These calculated values have been blurred a little, so none is exact

[approximate hybrid DFT (HSE06)] 4H-silicon carbide (space group P63mc), B-B pair (B_Si–B_Si) (remark: the host may rearrange around B_Si–B_Si(+2); at or just beyond a band edge in HSE06): trap level Et − Ev (2+/0) = 0.19 eV
[approximate hybrid DFT (HSE06)] m-hafnium oxide, Sn-Ca pair (Sn_Hf–Ca_Hf) (remark: some electrons of Ca_Hf–Sn_Hf(-4) may be the host's own): trap level Et − Ev (2−/4−) = 5.14 eV
[approximate hybrid DFT (HSE06)] α-Al2O3 (space group R-3c), C on O's site next to N on O's site: trap level Et − Ev (+/0) = 3.14 eV
[approximate hybrid DFT (HSE06)] zircon-type hafnium silicate, Ti-Si pair (Ti_Hf–Si_Hf) (remark: the host may rearrange around Si_Hf–Ti_Hf(+2); the host may rearrange around Si_Hf(+2)): E_bind (> 0 is attractive) for Si_Hf^{2+} + Ti_Hf^{0} -> (Si_Hf–Ti_Hf)^{2+} = 0.54 eV